Surrogate-model predictions

At the ML-r2SCAN+rVV10 level, Fm-3m Ag(100) on R-3m NaN3(11-20) (remark: this method failed a lab check: work of separation) shows a work of separation (WoS) of 0.45 J/m².